{"compound": "rhombohedral La2MgPbO6", "space_group": "R-3", "method": "ML-HSE06", "predicted energy band gap [eV]": 4.0}
{"compound": "orthorhombic SrCu2Ni3BiF15", "space_group": "Cmmm", "method": "ML-HSE06", "predicted energy band gap [eV]": 4.3}
{"compound": "triclinic Sn22F28MnAs6O10S2", "space_group": "P-1", "method": "ML-HSE06", "predicted energy band gap [eV]": 2.3}
{"compound": "MnVCd2Sn2I12", "space_group": "Cc", "method": "ML-HSE06", "predicted energy band gap [eV]": 2.1}
{"compound": "orthorhombic ZnSi6C5N2", "space_group": "Cmc2_1", "method": "ML-HSE06", "predicted energy band gap [eV]": 3.4}
{"compound": "K2TlAsCl6", "space_group": "R-3", "method": "ML-HSE06", "predicted energy band gap [eV]": 2.6}
{"compound": "orthorhombic Sr3Zn2Si4O13", "space_group": "Cmc2_1", "method": "ML-HSE06", "predicted energy band gap [eV]": 5.7}
{"compound": "SrCoMnN2", "space_group": "Pc", "method": "ML-HSE06", "predicted energy band gap [eV]": 0.7}
{"compound": "orthorhombic LaTh6N9", "space_group": "Cmcm", "method": "ML-HSE06", "predicted energy band gap [eV]": 1.5}
{"compound": "tetragonal MgIn16Ge7Te32", "space_group": "I-4", "method": "ML-HSEsol", "predicted energy band gap [eV]": 1.0}
{"compound": "orthorhombic SrMn2V2O8", "space_group": "Pbcm", "method": "ML-HSE06", "predicted energy band gap [eV]": 3.3}
{"compound": "CuFeAsO4", "space_group": "Cc", "method": "ML-HSE06", "predicted energy band gap [eV]": 1.9}
{"compound": "monoclinic TbIBr2", "space_group": "C2/m", "method": "ML-HSE06 with spin-orbit coupling", "remark": "4f levels left out", "predicted energy band gap [eV]": 4.1}
{"compound": "cubic Tb3SiBr3", "space_group": "I4_132", "method": "ML-HSE06", "remark": "4f levels left out", "predicted energy band gap [eV]": 0.0}
{"compound": "monoclinic ordered CuIn0.5Al0.5SeS", "space_group": "C2", "method": "ML-HSE06", "predicted energy band gap [eV]": 1.7}
{"compound": "Cs2TlSb3P16", "space_group": "R3m", "method": "ML-HSE06", "predicted energy band gap [eV]": 1.6}
{"compound": "orthorhombic BiSbSeS2", "space_group": "Pnma", "method": "ML-HSE06", "predicted energy band gap [eV]": 1.5}
{"compound": "cubic ordered In0.5Ga0.5F3", "space_group": "Fm-3m", "method": "ML-HSE06", "predicted energy band gap [eV]": 6.7}
{"compound": "rhombohedral BaSrYTaO6", "space_group": "R3m", "method": "ML-HSE06", "predicted energy band gap [eV]": 5.1}
{"compound": "FeTeS", "space_group": "Pmn21", "method": "ML-HSE06", "predicted energy band gap [eV]": 1.1}
{"compound": "triclinic SiB26PPdN30", "space_group": "P1", "method": "ML-HSE06", "predicted energy band gap [eV]": 1.8}
{"compound": "U2Pt3SeF2", "space_group": "Cm", "method": "ML-HSE06", "predicted energy band gap [eV]": 0.0}
{"compound": "rhombohedral SrIn10O16", "space_group": "R3m", "method": "ML-HSE06", "predicted energy band gap [eV]": 2.3}
{"compound": "tetragonal CrCO4", "space_group": "I-4", "method": "ML-HSE06", "predicted energy band gap [eV]": 2.7}
{"compound": "tetragonal CsRb2Ca2F7", "space_group": "I4/mmm", "method": "ML-HSE06+D3", "predicted energy band gap [eV]": 8.3}
{"compound": "tetragonal Zr3GeO8", "space_group": "I-42m", "method": "ML-HSE06", "predicted energy band gap [eV]": 5.8}
{"compound": "(NO)(LuF4)", "space_group": "Pnma", "method": "ML-HSE06", "predicted energy band gap [eV]": 5.0}
{"compound": "monoclinic Ge3O7", "space_group": "P2_1", "method": "ML-HSE06", "predicted energy band gap [eV]": 4.4}
{"compound": "Ca2ZnAsP", "space_group": "Cmc21", "method": "ML-HSE06", "predicted energy band gap [eV]": 1.4}
{"compound": "orthorhombic BeAl2GeN4", "space_group": "Pmn2_1", "method": "ML-DD-r2SCANH", "predicted energy band gap [eV]": 6.2}
{"compound": "rhombohedral (NO)(SO3F)", "space_group": "R3m", "method": "ML-HSE06", "predicted energy band gap [eV]": 3.0}
{"compound": "cubic Ca3As5O12", "space_group": "Ia-3d", "method": "ML-HSE06", "predicted energy band gap [eV]": 0.0}